A fitted model's guesses

Calculations on P63/mmc Zn(0001) on P63/mmc PtSb(10-10) with ML-r²SCAN+rVV10 (remark: this method failed a lab check) yield a work of separation per unit area of 1.08 J/m2.
Calculations on Fm-3m Au(111) on P63/mmc BaAgSb(0001) with ML-r²SCAN+rVV10 (remark: this method failed a lab check) yield a work of separation per unit area of 0.99 J/m2.
Calculations on tetragonal TiAl(101) on orthorhombic Ca2SiO4(100) with ML-r²SCAN+rVV10 (remark: this method failed a lab check) yield a work of separation per unit area of 0.94 J/m2.
With ML-r²SCAN+rVV10, we obtain for Fm-3m MgO(100) on P-3m1 La2O3(0001) (remark: this method failed a lab check) a work of separation per unit area of 0.75 J/m2.